Surrogate-model predictions

* tetragonal CdSnP2(101)/tetragonal CoF2(101) junction: estimated r2SCAN+rVV10 W_sep 0.6 J/m^2
* cubic ErSb(100)/tetragonal GeO2(100) junction: estimated r2SCAN+rVV10 (remark: this method failed a lab check: work of separation) W_sep 1.1 J/m^2
* hexagonal MoN(10-10)/cubic CsPbBr3(100) junction: estimated r2SCAN+rVV10 (remark: this method failed a lab check: work of separation) W_sep 1.1 J/m^2
* cubic ZrRu(100)/rhombohedral SrZrN2(10-14) junction: estimated r2SCAN+rVV10 (remark: this method failed a lab check: work of separation) W_sep 2 J/m^2
* cubic ZrN(100)/orthorhombic BaI2(100) junction: estimated r2SCAN+rVV10 (remark: this method failed a lab check: work of separation) W_sep 0.5 J/m^2
* Pmc21 ScAlN2(010) [wurtzite (10-10)] on P-3m1 SrZn2P2(0001): estimated r2SCAN+rVV10 W_sep 1.7 J/m^2
* P-3m1 CaCd2P2(10-11) on P-3m1 CaMg2As2(10-11): estimated r2SCAN+rVV10 W_sep 1.4 J/m^2
* Pm-3m HoTl(110) on Pnma YAlO3(100): estimated r2SCAN+rVV10 (remark: this method failed a lab check: work of separation) W_sep 1.9 J/m^2